Machine-learning estimates, not calculations

P42/nmc HfO2(100) on Pnma ScAlO3(001); surrogate r2SCAN+rVV10; W_sep 2.4 J m⁻²
film of SnSb₂Te₄(0001) (R3̄m) on Rb₂Te(111) (Fm3̄m); surrogate r2SCAN+rVV10; W_sep 0.2 J m⁻²